Output of a DFT surrogate:

According to ML-r²SCAN with HSE06 band edges, Pm on Ba's site in Ba5Pt2O9 [P321] (remark: further charges may be stable; 4f levels left out) has an E(+1/0) - E_VBM of 2.3 eV.